Neural-network predictions for known or invented materials (not simulated directly).

Ta9As [Cmcm], As and Ta on each other's sites, charge: 0 by ML-DFT (r2SCAN) → formation energy of a close antisite pair 1.21 eV